Estimates, from a fitted model

For each compound: ML-estimated a lattice parameter [Å]; ML-estimated ΔH_f [eV/atom]
Na0.9Mg1.6V0.4Br6 [Fd-3m, No. 227], 10.55 -1.55
La4PtMg [F-43m, No. 216], 14.40 -0.54
K4Ga23 [Pm-3n, No. 223], 7.17 -0.15
TiSb3 [I4/mmm, No. 139], 7.01 -0.35
Sr4PdO6 [R-3c, No. 167], 9.84 -2.50
Na2KFeF6 [I4/m, No. 87], 8.31 -2.88
Mn3Cu0.37Pd0.63N0.92 [Pm-3m, No. 221], 3.931 -0.35
YCdNiAs2 [P-3m1, No. 164], 4.135 -0.78